Estimates, from a fitted model

For each compound: ML-estimated thermal conductivity [W m⁻¹ K⁻¹]; ML-estimated Debye temperature Θ_D [K]; ML-estimated incompressibility [GPa]; ML-estimated linear thermal expansion coefficient [10⁻⁶/K]; ML-estimated shear modulus G [GPa]
orthorhombic Cd4Ge3S10 (Fmmm): 1.44 236 40.7 8.9 18
AgBS2: 1.51 275 79 8.5 23
Si3P4Ru: 11.8 562 128 5.9 80
Se2N: 2.39 159 13.9 30.2 8
Cu0.75Ag0.08K0.12InTe2: 1.42 176 33.3 11.2 16
ErGa4Rh2: 14.9 319 134 12.5 57
CeCo4P12: 13.2 620 146 7.9 110
I2O5Sb4: 1.43 187 26.9 18.6 17
Ba3Zr2Se7: 0.69 224 56 13.7 27
ZrCrSb: 4.91 329 111 11.8 62
SiZn4Se6: 2.06 256 51 9.5 26
SrCaFe4O8: 4.01 434 98 8.9 40
ZrFeSn2O7: 4.28 503 185 5.6 80
Y2ZrBi6O14: 1.06 301 80 10.0 40
Al3Zn3P5: 5.0 430 82 7.8 49
Sb0.95Bi0.05: 12.2 197 40.4 12.7 22
KInTe1.98S0.02: 0.86 152 18.7 26.1 12
W7Mo0.6Si0.4S16: 55 264 56 7.3 40
MnSbSe3: 1.47 182 33.9 14.3 17
HfCoGe: 5.4 351 168 10.1 90
CuSb: 36.8 241 71 16.6 27
cubic YCoSb (F-43m): 2.66 312 98 12.0 53
Zn0.87Mg0.13Se: 4.73 268 62 7.8 26
ZnPtS3: 6.5 282 71 9.9 34